| Formula | Symmetry | Case | Theory | Remark | Result |
|---|---|---|---|---|---|
| ZrSe3 monolayer on a VSe2 electrode | - | - | ML-r2SCAN+rVV10 with HSE06 band edges | this method failed a lab check | Schottky barrier Φ_n 0.63 eV |
| monolayer GeS on HfTe2 | - | - | ML-r2SCAN+rVV10 | - | work of adhesion W_adh for rigid separation 0.27 J/m2 |
| K3LiS2 | R-3c | (10-10) surface | ML-DFT-r2SCAN | - | E_surf 0.31 J/m2 |
| (001) ZnTl2As4Se6S2 surface | P-1 | - | ML-r2SCAN+rVV10 | - | IP 5.37 eV |
| Sn2Cu9Sb | P4/mmm | - | ML-DFT-r2SCAN | - | E_f 0.06 eV per atom |
| Fm-3m Xe(111) on R-3 CaPtF6(01-12) | - | - | ML-r2SCAN+rVV10 with HSE06 band edges | - | valence band offset of Xe with respect to CaPtF6 1.11 eV |
| YBiTiO6 | P312 | - | ML-r2SCAN+rVV10 | - | E_f -2.61 eV per atom |
| ScAlO3 | Pnma | O vacancy, in the growth that favours it most | ML-r2SCAN with HSE06 band edges | further charges may be stable | defect formation enthalpy with the Fermi energy at midgap 0.67 eV |
| Nb2Cs5S4Cl9 | Immm | point defect Se_Cl | ML-DFT-HSE06 | further charges may be stable | acceptor level (0/-1) above E_v 1.23 eV |
| CsTa2O6 | Fd-3m | (211) surface | ML-DFT-r2SCAN | - | E_surf 0.63 J/m2 |
| Pd(111) bonded to rock salt-structured MgO(110) | - | - | ML-r2SCAN+rVV10 | this method failed a lab check | work of separation W_sep 1.96 J/m2 |
| tantalum aluminum oxide glass (Ta0.6Al0.4O2.1) | - | - | ML-r2SCAN+rVV10 | a learned potential made the glass | Young modulus 102 GPa |
| In0.375Ga0.625As0.5625P0.4375/AlAs1−xPx (x = 0.375) heterostructure, (110) orientation, at the in-plane lattice constant of GaAs | - | - | ML-HSE06 + spin-orbit coupling | this method failed a lab check | conduction band offset of AlAs0.625P0.375 with respect to In0.375Ga0.625As0.5625P0.4375 0.05 eV |
| SbAs3S6 | P21/m | one arsenic and one antimony atom with their lattice sites swapped, charge: 0 | ML-r2SCAN+rVV10 | - | E_f (close antisite pair) 0.02 eV |
| (100) Ba3KO2 surface | Cmcm | - | ML-DFT-r2SCAN | - | electron work function 2.22 eV |
| CrB2/SiGe(110) interface | - | - | ML-DFT-r2SCAN | - | interfacial energy 1.43 J/m2 |
| amorphous SiO2/HfO2 with an oxide layer of 75% Ra and 25% Sr | - | - | ML-DFT-r2SCAN | a learned potential made the glass; this method failed a lab check; the HfO2 is largely crystalline | change in threshold voltage -1.187 V |
| AuRa2Sb | Fm-3m | - | ML-r2SCAN+rVV10 | - | elastic shear modulus 19.0 GPa |
| GaHfIr2 | I4/mmm | - | ML-DFT-r2SCAN | - | estimated energy band gap 0.00 eV |
| Hf2SrO6 | Pnma | - | ML-r2SCAN+U | - | estimated energy band gap 3.79 eV |
| YAu2B | P6222 | Au migration by the interstitial mechanism, path: the easiest | ML-r2SCAN on a learned potential's paths | - | migration energy ΔE_m 0.17 eV |
| PtIr5Sr8 | I-4 | - | ML-DFT-r2SCAN | - | plasma frequency 1.95 eV |
| LaInO3/K0.5Na0.5Ta0.25Nb0.75O3 on Ba0.5Pb0.5SnO3(001) | - | - | an ML model of a dielectric-dependent hybrid + spin-orbit coupling | this method failed a lab check | valence band offset of LaInO3 with respect to K0.5Na0.5Ta0.25Nb0.75O3 -0.16 eV |
| (102) ZnSrNa2Br4 surface | I-42m | - | ML-DFT-r2SCAN | - | IP 4.72 eV |